compound; space group; case; functional; result
radium strontium niobium oxide Ra3SrNb2O9; No. 176; (12-30) slab, from the bulk band edges; ML-r2SCAN; E_vac − E_VBM 5.05 eV
Sc2SnRe5; R-3m; (10-11) surface; ML-r2SCAN; electron work function 3.70 eV
Fe-Co-Ru compound Fe2CoRu; No. 225; (2 1 1) slab; ML-r2SCAN; electron work function 4.28 eV
RbMoF4·2H2O (1 0 -1); No. 15; from the bulk band edges; ML-r2SCAN+U; E_vac − E_VBM 5.08 eV